Compound & Symmetry & System & Functional & Remark & Result \\
\hline
CaAlIn$_4$ & Pmma & - & ML-r2SCAN meta-GGA & - & estimated bandgap energy 0.0 eV \\
Ta$_2$W$_2$Re & I4/mmm & - & ML-r2SCAN meta-GGA & - & ω$_p$ 5.5 eV \\
Zn(0001)/BeAl$_2$O$_4$(100) & - & - & ML-r2SCAN+rVV10 with HSE06 band edges & - & Schottky barrier Φ$_n$ 4.5 eV \\
W & Im$\bar{3}$m & isolated Rh solute atom & ML-r2SCAN meta-GGA & - & solution energy referenced to the solute's elemental chemical potential 1.0 eV \\
C$_6$H$_8$Cl$_8$N$_4$Th & Pnnm & - & ML-r2SCAN+rVV10 & - & formation energy -0.7 eV/atom \\
ZrNi$_4$Ru$_{22}$Au$_3$ & Fm$\bar{3}$m & - & ML-r2SCAN meta-GGA & - & bulk modulus K 270 GPa \\
interface of BaSnO$_3$ with Sr$_x$Pb$_{1-x}$SnO$_3$ (x = 0.5), (001) orientation, at the in-plane lattice constant of LaInO$_3$ & - & - & an ML model of a dielectric-dependent hybrid + SOC & this method failed a lab check & conduction-band offset (Sr$_{0.5}$Pb$_{0.5}$SnO$_3$ minus BaSnO$_3$) 0.9 eV \\
ZrSiSe/1L-ZrSe$_3$ & - & - & ML-r2SCAN+rVV10 with HSE06 band edges & this method failed a lab check & Schottky barrier Φ$_n$ 0.4 eV \\
a-Cu$_{78}$P$_{13}$Co$_9$ & - & - & ML-r2SCAN meta-GGA & a learned potential made the glass; the modulus is about 15% above a fully relaxed glass's & modulus of elasticity 92 GPa \\
K$_2$PdBr$_2$Cl$_2$ & Cmmm & - & ML-r2SCAN+rVV10 & - & hole mass 4 m0 \\
Pt(111)/La$_2$SiO$_5$($\bar{1}$01) & - & - & ML-r2SCAN+rVV10 with HSE06 band edges & - & Schottky barrier Φ$_n$ 3.8 eV \\
Sr$_8$Pt & Fm$\bar{3}$m & - & ML-r2SCAN meta-GGA & - & formation energy -0.2 eV/atom \\
Ni24TePdAu5 & P-43m & - & ML-HSE06 hybrid DFT & - & estimated bandgap energy 0.0 eV \\
a-Dy$_{0.7}$Ga$_{0.3}$O$_{0.91}$N$_{0.39}$/GaAs insulator-semiconductor interface & - & - & ML-r2SCAN with hybrid band edges & a learned potential made the glass; this method failed a lab check; 4f levels left out & ΔE$_c$ (Dy$_{0.7}$Ga$_{0.3}$O$_{0.91}$N$_{0.39}$ relative to GaAs) 1.1 eV \\
amorphous Bi58Y15Te27 & - & - & ML-r2SCAN+rVV10 & a learned potential made the glass & ρ 7.2 g/cm³ \\
NbPS$_4$ bilayer & - & - & ML-r2SCAN+rVV10 & this method failed a lab check & interlayer separation energy 0.26 J m-2 \\
HfGe$_2$/BP(001) Schottky contact & - & - & ML-r2SCAN with HSE06 band edges & this method failed a lab check & Schottky barrier Φ$_n$ 1.0 eV \\
amorphous Si22Ge2Te68S8 & - & - & ML-r2SCAN+D3 & a learned potential made the glass & energy of formation per atom 0.0 eV/atom \\
a-Si$_{0.7}$Tb$_{0.3}$O$_{1.85}$/GaN insulator-semiconductor interface & - & - & ML-r2SCAN with hybrid band edges & a learned potential made the glass; this method failed a lab check; 4f levels left out & ΔE$_c$ (Si$_{0.7}$Tb$_{0.3}$O$_{1.85}$ relative to GaN) 3.3 eV \\
non-crystalline Si$_{31}$Te$_{69}$ & - & - & ML-r2SCAN+D3 & a learned potential made the glass & estimated band gap (tail states excluded) 1.4 eV \\
TaB/InP(001) Schottky contact & - & - & ML-r2SCAN with HSE06 band edges & this method failed a lab check & Schottky barrier Φ$_n$ 0.4 eV \\
Mo$_2$B(211)/cubic C(111) & - & - & ML-r2SCAN+rVV10 & this method failed a lab check & work of interfacial separation 6.0 J m-2 \\
Rb$_6$BaV$_3$Cl$_3$O$_{10}$ & P6$_3$mc & - & ML-r2SCAN meta-GGA & - & static ε$_r$ 8 \\
Cu(100)/1L-ZrS$_3$ & - & - & ML-r2SCAN+rVV10 & - & energy per unit area to separate the interface into unrelaxed slabs 2.1 J m-2 \\
non-crystalline 54.2La$_2$O$_3$-15.3Y$_2$O$_3$-25.4HfO$_2$-5.1SiO$_2$ (mol%) & - & - & ML-r2SCAN with HSE06's shift & a learned potential made the glass; this method failed a lab check & estimated optical band gap (Tauc) 5.2 eV \\
Al2CrB3PdO12 & Pca21 & - & ML-HSE06 with spin-orbit coupling & - & estimated bandgap energy 1.6 eV \\
SrNi2H3 & Cmce & (001) surface & ML-r2SCAN meta-GGA & - & H adsorption energy (r2SCAN) -0.7 eV \\
PdGa on GaP(110) & - & - & ML-r2SCAN meta-GGA & - & interfacial energy σ 1.1 J m-2 \\
PtGe/6H-SiC(0001) Schottky contact & - & - & ML-r2SCAN with HSE06 band edges & this method failed a lab check & Schottky barrier Φ$_n$ 1.5 eV \\
non-crystalline 56.2La$_2$O$_3$-43.8SiO$_2$ (mol%) & - & - & an ML model of a learned potential & - & ρ 5.4 g/cm³ \\
SrCd$_2$P$_2$ & I4/mmm & (103) facet & ML-r2SCAN meta-GGA & - & VBM depth below vacuum 3.9 eV \\
Be$_9$Ga$_4$S$_{12}$O$_3$ & R3m & - & ML-DD-RSH-CAM with spin-orbit coupling & - & estimated bandgap energy 3.7 eV \\